# Estimates from a network trained on simulations for real and hypothetical materials (not simulated directly)

When Ag(111) on BN(0001) (layered boron nitride structure) is calculated with ML-r²SCAN+rVV10 with HSE06 band edges, the electron barrier is 2.97 eV.